Cu2Zr2GeSiAs2 [P-4m2, #115] | ML-r2SCAN | bulk modulus of elasticity: 130 GPa
Al2IrBa [Cmcm, #63] | ML-r2SCAN | bulk modulus of elasticity: 62 GPa
Y3Sc3HfSe8 [P-1] | ML-r2SCAN+rVV10 | bulk modulus of elasticity: 76 GPa
Ca2Pt4Zn3 [Cmce] | ML-r2SCAN | bulk modulus of elasticity: 121 GPa
In3SbTe [P21/m, #11] | ML-r2SCAN+rVV10 | bulk modulus of elasticity: 30 GPa
Nb4IBr7O4 [P1, #1] | ML-r2SCAN+rVV10 | bulk modulus of elasticity: 19 GPa
Ti6O5 [C2/m, #12] | ML-r2SCAN+rVV10 | bulk modulus of elasticity: 197 GPa
Al4CoPr [Pmma, #51] | ML-r2SCAN | bulk modulus of elasticity: 95 GPa